Estimates for ideal, clean interfaces

{"compound": "Ta2GaC (0001) covered by LaZn5 (0001)", "method": "ML-predicted r2SCAN+rVV10", "work of separation W_sep [J/m²]": 4.28}
{"compound": "magnesium cyanamide (01-12) covered by Ti2GaN (0001)", "method": "ML-predicted r2SCAN+rVV10", "remark": "this method failed a lab check: work of separation", "work of separation W_sep [J/m²]": 1.56}
{"compound": "Pd20Te7 (11-20) covered by titanium (0001)", "method": "ML-predicted r2SCAN+rVV10", "work of separation W_sep [J/m²]": 4.11}
{"compound": "Cmcm ZrSi(001) on R-3 CaMgC2O6(10-14)", "method": "ML-predicted r2SCAN+rVV10", "remark": "this method failed a lab check: work of separation", "work of separation W_sep [J/m²]": 1.01}
{"compound": "manganese bismuth (10-10) covered by lithium (110)", "method": "ML-predicted r2SCAN+rVV10", "work of separation W_sep [J/m²]": 1.55}
{"compound": "silver gallium telluride (103) covered by CdZnTe2 (100) [zincblende (110)]", "method": "ML-predicted r2SCAN+rVV10", "work of separation W_sep [J/m²]": 0.32}
{"compound": "Ba2PCl (10-14) covered by tantalum arsenide (103)", "method": "ML-predicted r2SCAN+rVV10", "remark": "this method failed a lab check: work of separation", "work of separation W_sep [J/m²]": 0.83}
{"compound": "thallium indium ditelluride (110) covered by YPt3 (110)", "method": "ML-predicted r2SCAN+rVV10", "remark": "this method failed a lab check: work of separation", "work of separation W_sep [J/m²]": 2.45}